formula, symmetry, case, method, lattice thermal conductivity κ_pure of isotopically pure material [W/m·K]
thallium indium hafnium sulfide TlInHfS4, No. 74, temperature: 300 K, ML-DFT (r2SCAN), 1.01
Na2Sr2Tl2Cl9F3, No. 163, temperature: 300 K, ML-DFT (r2SCAN), 0.63